formula  symmetry  functional  CBM effective mass [m0]
CaCO₃  R3̄c  ML-r²SCAN+rVV10  1.37